Surrogate-model predictions

[surrogate HSE06] alpha-Al2O3 (space group R-3c), Mg on Al's site next to S on O's site: binding energy (positive if they attract) (Fermi level at the conduction band's bottom) = 0.01 eV
[ML-estimated HSE06] BN (space group F-43m), Li on B's site next to S on N's site: binding energy (positive if they attract) (Li_B(-1) + S_N(+1) → Li_B–S_N(0)) = 1.56 eV
[surrogate HSE06] CuAu-type In₀.₅Ga₀.₅As, lithium–sodium defect pair (Li_Ga–Na_Ga), ordered alloy: binding energy (positive if they attract) (Li_Ga(-1) + Na_Ga(0) → Li_Ga–Na_Ga(-1)) = 0.52 eV
[ML-estimated HSE06] diamond (carbon), silicon–nitrogen defect pair (Si_C–Nᵢ): binding energy (positive if they attract) (Si_C(0) + N_i(-1) → Si_C–N_i(-1)) = 0.51 eV
[ML-predicted HSE06] ZnO (zinc oxide), silver–carbon defect pair (Ag_Zn–Cᵢ): binding energy (positive if they attract) (Ag_Zn(-1) + C_i(0) → Ag_Zn–C_i(-1)) = 0.59 eV
[ML-HSE06] CaF₂ (calcium fluoride) (space group Fm3̄m), silicon–yttrium defect pair (Si_Ca–Y_Ca): binding energy (positive if they attract) (Si_Ca(0) + Y_Ca(+1) → Si_Ca–Y_Ca(+1)) = 0.35 eV
[ML-estimated HSE06] InGaZnO₄ (IGZO) (space group P2/m), nitrogen–yttrium defect pair (N_O–Y_Ga), ordered alloy: binding energy (positive if they attract) (N_O(+4) + Y_Ga(0) → N_O–Y_Ga(+4)) = -0.24 eV
[ML-HSE06] cubic indium oxide, iodine–fluorine defect pair (I_O–Fᵢ): binding energy (positive if they attract) (I_O(+2) + F_i(0) → I_O–F_i(+2)) = 1.46 eV
[ML-estimated HSE06] hexagonal lanthanum oxide (space group P3̄m1), aluminum–magnesium defect pair (Al_La–Mg_La): binding energy (positive if they attract) (between neutral defects) = 0.26 eV
[estimated HSE06] cubic ceria, fluorine–manganese defect pair (F_O–Mnᵢ): binding energy (positive if they attract) (F_O(+1) + Mn_i(+4) → F_O–Mn_i(+5)) = -0.39 eV
[ML-estimated HSE06] Si (silicon), complex formed by a vanadium interstitial defect and a vanadium interstitial defect: binding energy (positive if they attract) (vanadium_i(+1) + vanadium_i(+1) → vanadium_i–vanadium_i(+2)) = 0.7 eV
[surrogate HSE06] sinoite (disilicon dinitride oxide), carbon–nickel defect pair (C_N–Ni_Si): binding energy (positive if they attract) (C_N(0) + Ni_Si(-1) → C_N–Ni_Si(-1)) = 0.62 eV